Source of all values: a machine-learned model estimating the named method's output, not calculations or measurements. Some random noise has been added.

Method: ML-estimated HSE06; property: neutral-interstitial binding energy; structure: vanadium at an interstitial site bound to a vacancy whose nearest neighbours include one S in Si; value: about 2.9 eV.
In the ML-estimated r2SCAN description of Au(001) on Sc2O3(110) (bixbyite structure) with 8.8 atoms/nm² of N where the two meet (remark: not checked against measurements), the relaxed separation energy per unit area is about 0.06 J/m2.
Estimated binding energy (cost of moving the two defects far apart, all species neutral) for a defect pair in SnO (P4/nmm) with the C_O substitutional defect next to the O vacancy (ML-estimated HSE06): 1.9 eV.
System: Cl occupying one S site as a nearest neighbour of a single Mg atom replacing Mo in monolayer MoS2; functional: ML-estimated HSE06; complex binding energy (sum of the two neutral formation energies minus that of the neutral pair): 2.31 eV.
For the association energy (energy released on pairing, with all species neutral) of substitutional Bi on the Ge site next to the H-on-Ge substitution in Ge (Fd-3m), ML-estimated HSE06 yields 2.09 eV.
For reference, the ML-estimated r2SCAN best-site segregation energy for substitutional Be on the Si site placed at the amorphous Al0.6Nd0.4O1.5-on-Si(001) interface (remark: an idealized interface; a learned potential made the glass) is about -1.8 eV.
Result for the nearest-neighbour pair of a single Ag atom replacing Mo and Zr on the Mo sublattice in monolayer MoSe2, ML-estimated HSE06 level, pair binding energy (neutral charge states, negative if unbound): 1.27 eV.
Question: For the F_i defect directly beside Fe at an interstitial site in SiGe (F-43m), what is the defect-pair binding energy (all species neutral, positive for attraction) in ML-estimated HSE06? Answer: 1.0 eV.
The ML-estimated HSE06 data give the association energy (energy released on pairing, with all species neutral) for As on the Si sublattice and Pd substituting for Si in adjacent positions in the Si lattice as 1.3 eV.
